Approximate values from a learned model for materials that may not exist.

Ba2Pt3Pb3Se2O15 [R-3, #148], O-site C by ML-r²SCAN with HSE06 band edges (remark: further charges may be stable) -> (+/0) donor level above the valence band 1.20 eV
NdCuS2 [P2_1/c, #14], S-site O by ML-r²SCAN with HSE06 band edges (remark: further charges may be stable; 4f levels left out) -> (+/0) donor level above the valence band 0.01 eV
Sc3Se3(PSe4) [R3m, #160], Se self-interstitial by ML-DD-RSH-CAM (remark: further charges may be stable) -> (+/0) donor level above the valence band 0.58 eV
barium orthovanadate [R-3m, #166], H in an interstitial position by ML-hybrid DFT (HSE06) (remark: further charges may be stable) -> (+/0) donor level above the valence band 3.72 eV
PbGa2S4 [Fddd], interstitial Pb by ML-r²SCAN with HSE06 band edges (remark: further charges may be stable) -> (+/0) donor level above the valence band 2.35 eV
thorium nitride iodide [P4/nmm, #129], Th-site Nb by ML-hybrid DFT (HSE06) (remark: further charges may be stable) -> (+/0) donor level above the valence band 1.71 eV
MgB9N [R-3m, #166], N-site P by ML-hybrid DFT (HSE06) (remark: further charges may be stable) -> (+/0) donor level above the valence band 0.21 eV
CaCuAs [P6_3/mmc, #194], As-site Sn by ML-hybrid DFT (HSE06) (remark: further charges may be stable) -> (+/0) donor level above the valence band 0.01 eV